Surrogate-model predictions

4H-SiC [P63mc], As on C's site next to Cl on C's site by ML-HSE -> binding energy (positive if they attract) (between neutral defects) 0.59 eV
HfO2 (hafnium oxide) [Pca21], migration of the Be_Hf–V_Hf pair, polar orthorhombic, 6- charge state by estimated r²SCAN -> migration barrier 1.91 eV
HfZrO4 (HZO) [Pc], Sb–vacancy defect pair (Sb_Hf–V_O), ordered alloy by surrogate HSE (remark: shallow levels aren't counted) -> transition level below conduction band (+1/-1) 1.39 eV
β-gallium oxide, P–Sn defect pair (P_O–Sn_Ga) by estimated HSE -> binding energy (positive if they attract) (P_O(+5) + Sn_Ga(+1) → P_O–Sn_Ga(+6)) -1.65 eV
alpha-alumina, Se–Co defect pair (Se_O–Co_i) by surrogate HSE -> binding energy (positive if they attract) (Se_O(0) + Co_i(+2) → Se_O–Co_i(+2)) 0.4 eV
alpha-quartz SiO2 [P3221], C on O's site next to interstitial Li by ML-HSE -> binding energy (positive if they attract) (C_O(+1) + Li_i(+1) → C_O–Li_i(+2)) -0.46 eV